Properties predicted by machine learning for known or invented materials:

Mg2V6Cd4O21 (magnesium vanadium cadmium oxide) (space group P21) by ML-r²SCAN+rVV10 → E_coh per atom 5.36 eV atom⁻¹